Crystal & Symmetry & Case & Functional & Result \\
\hline
AlIr$_{3}$Te$_{5}$ & P2/m & - & ML-r2SCAN & estimated band gap with spin-orbit coupling 0.02 eV \\
BaIrO$_{6}$V & P312 & at T = 300 K & ML-r2SCAN & lattice thermal conductivity in 100 nm grains 2.39 W/(m K) \\
LaAlSe3 & C2/m & - & ML-r2SCAN+rVV10 shifted to the HSE06 gap & onset of direct absorption at 10 per μm 3.35 eV \\
B$_{4}$EuFe$_{3}$O$_{12}$ & P3$_{1}$21 & - & ML-r2SCAN+U & mean sound speed 4.03 km/s \\
LaNiPN & P4/nmm & - & ML-r2SCAN & wavelength (dip in reflectance) 677 nm \\
Ac3IO6 & R-3 & - & ML-HSE06 & estimated least direct gap 3.60 eV \\
B$_{2}$CaSi$_{2}$Te$_{8}$ & Pnma & - & ML-r2SCAN with spin–orbit coupling & valence spin splitting 0.00 meV \\
CaAgScF6 & P-31c & - & ML-r2SCAN & electron mass (in the ab plane) 0.69 m_e \\